Machine-learning estimates, not calculations

Co₂FeAl(110)/SrZnO₂(100) interface by estimated r2SCAN+rVV10 (remark: this method failed a lab check: work of separation) => work of separation 1.58 J/m²
Ta₂GaC(0001)/AlB2-type YSi₂(11-20) interface by estimated r2SCAN+rVV10 => work of separation 3.42 J/m²